ML-r2SCAN+rVV10 predicts that W$_{2}$C(101) with a Cu$_{3}$Au(111) overlayer (remark: this method failed a lab check) has a work of separation of 3.22 J/m².
ML-r²SCAN predicts that a (110) slab of tetragonal Be3TmAg4 in P4/mmm, no. 123 has a work function of 4.11 eV.
ML-r2SCAN+rVV10 with HSE06 band edges predicts that rutile-type GeO$_{2}$(101) with an In(101) overlayer has an electron barrier of 0.54 eV.
ML-r2SCAN+rVV10 with HSE06 band edges predicts that antisite Se on the Si sublattice in orthorhombic Ag$_{2}$SiTe$_{2}$Se in Cmc2$_{1}$ (defect formation energy minimized over growth conditions) (remark: further charges may be stable) has a formation energy with Fermi level in mid gap of 1.25 eV.
ML-r²SCAN predicts that monoclinic Ca$_{10}$La$_{3}$GeIrPt$_{3}$ in C2/m has a formation energy of -0.60 eV/atom.
ML-r²SCAN gives monoclinic LaPO$_{4}$ in C2 (remark: without LO-TO splitting) a highest zone-center phonon of 1064 cm-1.
ML-r2SCAN+rVV10 gives tetragonal SrInAs in P4/nmm a predicted band gap of 0.00 eV.
ML-r2SCAN+rVV10 and HSE06 predicts that monoclinic C$_{13}$H$_{20}$O$_{4}$ in C2 has an electronic permittivity of 2.46.